1. GaAs0.625P0.375/Si0.375Ge0.625 on GaAs(110): ML-HSE06 + spin-orbit coupling (remark: this method failed a lab check) valence band offset (first layer relative to the second layer) -0.43 eV
2. In0.4375Ga0.5625As/Al0.6875Ga0.3125As0.4375Sb0.5625 on AlSb(001): ML-HSE06 + spin-orbit coupling (remark: this method failed a lab check) valence band offset (first layer relative to the second layer) 0.05 eV
3. Si0.09375Ge0.90625/Al0.25Ga0.75As0.375P0.625 on GaAs(001): ML-HSE06 + spin-orbit coupling (remark: this method failed a lab check) valence band offset (first layer relative to the second layer) 0.85 eV
4. junction between InGaSb (In content 50%) and AlGaSb (Al content 12.5%) on GaSb(001): ML-HSE06 + spin-orbit coupling (remark: this method failed a lab check) valence band offset (first layer relative to the second layer) 0.21 eV
5. junction between GaAsSb (Sb content 31.25%) and AlAsSb (Sb content 31.25%) on Al₀.₉₃₇₅Ga₀.₀₆₂₅P(001): ML-HSE06 + spin-orbit coupling (remark: this method failed a lab check) valence band offset (first layer relative to the second layer) 0.48 eV
6. Si0.875Ge0.0625Sn0.0625/Si on Si0.03125Ge0.96875(001): ML-HSE06 + spin-orbit coupling (remark: this method failed a lab check) valence band offset (first layer relative to the second layer) 0.09 eV
7. junction between Zn₀.₁₂₅Cd₀.₈₇₅Se₀.₆₂₅Te₀.₃₇₅ and Hg₀.₆₈₇₅Cd₀.₁₂₅Mg₀.₁₈₇₅S₀.₀₆₂₅Te₀.₉₃₇₅ on Hg₀.₄₃₇₅Mg₀.₅₆₂₅Te(110): ML-HSE06 + spin-orbit coupling (remark: this method failed a lab check) valence band offset (first layer relative to the second layer) -0.40 eV
8. In0.875Al0.125As0.375P0.625/In0.4375Al0.3125Ga0.25As on In0.4375Al0.5625As(001): ML-HSE06 + spin-orbit coupling (remark: this method failed a lab check) valence band offset (first layer relative to the second layer) -0.12 eV